ML-r²SCAN+rVV10 gives Sn3Pd8Tl4Te19 (space group C2, No. 5) a heat of formation of -0.30 eV/atom.
ML-r²SCAN+rVV10 predicts that CoBiCsSe3 (space group Cmcm, No. 63) has a me* of 1.98 m_e.